Machine-learning estimates for known or invented materials (not simulated directly):

Calculations on Zn$_{2}$MgP$_{2}$ in No. 164 with ML-DFT-r2SCAN yield a bulk modulus K of 79 GPa.
Calculations on Sn$_{2}$BaLi$_{6}$O$_{6}$ in No. 148 with ML-DFT-r2SCAN yield a bulk modulus K of 51.9 GPa.